compound; symmetry; functional; remark; result
ML Bi2Se3 contacted by NiAl(110); -; ML-r2SCAN+rVV10 with HSE06 band edges; this method failed a lab check; electron barrier -0.71 eV
Mn3Ta2Y3Ra4S16; Pnma; ML-r2SCAN; -; energy of formation -1.87 eV/atom
CaTi2Bi2O; P4/mmm; ML-r2SCAN; -; energy of formation -1.29 eV/atom
Sm4Yb3Li9B8; P6/mmm; ML-r2SCAN; -; plasma frequency 1.79 eV